Output of a DFT surrogate for materials that may not exist (not calculations).

Q: What does ML-r2SCAN give for Ca2SiS4 (space group Ama2)?
A: The static dielectric constant is 11.5.

Task: estimate the ML-r2SCAN+rVV10 result for 1L ZrSe2/ZrSiTe.
Answer: unrelaxed work of separation 0.27 J/m²